A fitted model's guesses for possibly hypothetical materials:

hexagonal Ta₄PdZn₂ (No. 180)
functional: ML-r2SCAN meta-GGA
density of states at the Fermi level: 0.7 per eV per atom

SrAuBi3 (Pmn21)
functional: ML-r2SCAN meta-GGA
transverse contraction ratio: 0.39

C3H15F3MnNO3P (P21)
functional: ML-r2SCAN+rVV10
density-of-states mass md* for holes: 18 m0

rhombohedral Ca₃TbAu₂As₄ (No. 166)
functional: ML-r2SCAN meta-GGA
ε2^inter(5 eV): 7.7

AgTb2CuS4 (Cmcm)
functional: ML-r2SCAN meta-GGA
electronic part of the polarisability (αel): 28 Å³ per formula unit

rhombohedral Ba₅La₃Al₁₂Pd₃Rh₇ (No. 166)
functional: ML-r2SCAN meta-GGA
ε2^inter(3 eV): 10

monoclinic HfS₄ (No. 15)
functional: ML-r2SCAN+rVV10
phonon band center: 235 1/cm

monoclinic Cs₂RbRh₃O₁₂ (No. 6)
functional: ML-r2SCAN shifted to the HSE06 gap + spin-orbit coupling
maximum theoretical PV efficiency for a 0.5-micrometer-thick absorber (direct absorption only): 25 %

monoclinic Ba₃MoO₆ (No. 14), (110) face, from the bulk band edges
functional: ML-HSE06 hybrid DFT
E_vac − E_CBM: 1.9 eV

junction between InGaAs (In fraction 0.375) and AlAsSb (Sb fraction 0.5625) (substrate: In₀.₂₅Ga₀.₇₅As(001))
functional: ML-HSE06 + spin-orbit coupling
predicted energy gap of In₀.₃₇₅Ga₀.₆₂₅As: 0.8 eV

orthorhombic Ca₅Pt₆Ga (No. 71)
functional: ML-r2SCAN meta-GGA
percentage of solar radiation absorbed by an opaque slab: 34 %

ZrPSe (Immm)
functional: ML-r2SCANh
density ρ: 5.7 g/cc